Predictions of a model fitted to DFT (not first-principles results).

| Crystal | Symmetry | Method | Birefringence at long wavelengths |
|---|---|---|---|
| TePtW₂N₂Cl₈ | P1̄ | ML-r2SCAN+rVV10 shifted to the HSE06 gap | 0.34 |
| C₁₆H₁₂ClNO₃ | P1̄ | ML-r2SCAN+rVV10 shifted to the HSE06 gap | 0.48 |
| Ba₁₂Ce₂ZrN₁₂ | C2/m | ML-r2SCAN shifted to the HSE06 gap | 0.086 |
| Li₂₁Sb₉Se₃₁ | Pna2₁ | ML-r2SCAN+rVV10 shifted to the HSE06 gap | 0.089 |
| Hg3CeO2H6 | Cmmm | ML-r2SCAN+rVV10 shifted to the HSE06 gap | 0.31 |
| Ba₂Pd₃O₈ | C2/m | ML-r2SCAN shifted to the HSE06 gap | 0.227 |
| AsCdS₂Cl | Pnma | ML-r2SCAN shifted to the HSE06 gap + SOC | 0.37 |
| Ni2CoV3(PO4)6 | P1 | ML-r2SCAN+U shifted to the HSE06 gap | 0.086 |
| BaCa₂V₂O₈ | Imm2 | ML-r2SCAN shifted to the HSE06 gap | 0.043 |
| Cs₇SrP₁₂ | Pbam | ML-r2SCAN+rVV10 shifted to the HSE06 gap | 0.175 |
| Na₂BeSe₂ | Ibam | ML-r2SCAN+rVV10 shifted to the HSE06 gap | 0.065 |
| PbCdMnCl₆ | P3̄1c | ML-r2SCAN+U+rVV10 shifted to the HSE06 gap | 0.0140 |